formula, symmetry, functional, reflectivity at the dip [%]
Mg₄Zr₁₆Ga₁₅Mo₅, P3m1, ML-r²SCAN, 49.6
In₂ZrSn, P4/mmm, ML-r²SCAN, 54.7
Mg₂CuPd₃, P4/mmm, ML-r²SCAN, 51.4
Ca₂Mg₃In₆Cu₄Ag₃, P3m1, ML-r²SCAN, 59.7
V4CrRu, P3m1, ML-r²SCAN, 58.2
Zr₄Nb₃W₂C₉, P4/nmm, ML-r²SCAN, 38.3
NiIrSi₂, Pmn2₁, ML-r2SCAN+rVV10, 43.0
GaIr2Zn3Si2, P3m1, ML-r²SCAN, 40.6
La₅YSn₆, Immm, ML-r²SCAN, 47.2
TaPd₄Pt₄, I4/mmm, ML-r²SCAN, 58.6
Ca₂Ag₃AlIn₄, P4̄m2, ML-r²SCAN, 49.7
TaCo3Ga2, P4/mmm, ML-r²SCAN, 43.3
Ca₄SiNi₂SbAu₂, P3̄m1, ML-r²SCAN, 42.3
Cr₂VSi, Fm3̄m, ML-r²SCAN, 53.6
Ac2Nd5MgSnTe6S4, I4/mmm, ML-r²SCAN, 19.6
Pd₄InSb, F4̄3m, ML-r²SCAN, 54.9
MgZr₄Ni₅, P4/mmm, ML-r²SCAN, 40.5
Sc₇MnCo₂Ni₆, P4/mmm, ML-r²SCAN, 37.9
SrLaIr₂, Amm2, ML-r²SCAN, 44.4
Cr₂MoMg, P4/mmm, ML-r²SCAN, 52.9
ScAs2N, P4/mmm, ML-r²SCAN, 46.6
Sc₃Zn₃Al₂, Cmcm, ML-r²SCAN, 40.6
Mg₅InGa₂, Imm2, ML-r²SCAN, 77.1
BaMgZnGa, P4/mbm, ML-r²SCAN, 53.6
La₂₀Ti₂Al₃Zn₁₀In₅, Pm, ML-r²SCAN, 57.2
Y5NiS4, I4/mmm, ML-r2SCAN+rVV10, 25.6
HfIr2Cd, P21/c, ML-r²SCAN, 45.6
LaAsSe, P4/nmm, ML-r²SCAN, 20.4
Y₂ZnSi₂, P4/mbm, ML-r²SCAN, 45.6
V2Au3Se12, Pm, ML-r²SCAN, 36.1
Ta₂Pd₉Ag, P4/mmm, ML-r²SCAN, 58.2
Y4Si2C, Cmce, ML-r²SCAN, 38.1